Ca₃O₉Si₂Sn (P2₁/c) | ML-r²SCAN shifted to the HSE06 gap | onset of direct absorption at 10 per μm: 6.70 eV
MgNiGeO(VO4)2 (Pnma) | ML-r²SCAN+U shifted to the HSE06 gap | onset of direct absorption at 10 per μm: 4.23 eV
C₉H₉F₃Y₄O₄ (P1̄) | ML-r²SCAN+rVV10 shifted to the HSE06 gap | onset of direct absorption at 10 per μm: 4.41 eV
S₂SeY₂ (P6₃/mmc) | ML-r²SCAN shifted to the HSE06 gap+SOC | onset of direct absorption at 10 per μm: 3.53 eV